Estimates, from a fitted model

Table. ML-estimated bandgap [eV].
Sr₃Al₂As₃.₈₅Pt₀.₁₅: 1.38
Cu₃Cd₂In₂.₂₅Y₀.₇₅S₈ (space group F-43m): 1.81
Gd₁.₆Ho₀.₄O₃ (space group Ia-3): 5.38
TiTe₀.₀₆S₁.₉₄: 0.53
Na₀.₀₈K₁.₉₂VAgS₄: 1.85
CaCd₂N₂: 1.23
Ba₂BeP₂: 1.32
Er3AlS6: 2.98
BaGeS₃: 3.06
H3Ir2RbS3: 1.81
PbH₅CI₁.₃₉Br₁.₆₁N₂: 2.36
Ca3YRhO6: 2.62
Br₆Rb₂Zr: 3.41
AgAl₃O₅: 4.35
ErP0.02V0.98O4: 3.76
Tl2Mo3N2Cl6O30: 3.49
CuGa₀.₉₈In₀.₀₂S₂: 2.43
Cd₀.₉₆Y₀.₀₄O: 2.71
N₀.₀₆C₀.₉₄: 1.76
As₃S₆Sb₂: 1.90
Ag₂SiTe₄Zn: 1.60
B₃Ba₄BiO₁₀ (space group Cm): 3.46
Cu₂ZnSn₀.₆₂Ge₀.₃₈S₄: 1.68
GeIn₂K₂Se₆: 2.30
K₂PdS₀.₂Se₁.₈: 1.49
H₉MnNa₂: 3.38
CsZr₀.₈₁W₁.₁₉O₆ (space group Fd-3m): 3.72
IOYb: 2.79
GeLi₂Se₄Sr: 2.54
K₂Ge₀.₉₅Ti₀.₀₅O₃: 4.59
In₂Te₈Zn₅: 1.72
As₂Ga₃KTe₂: 1.30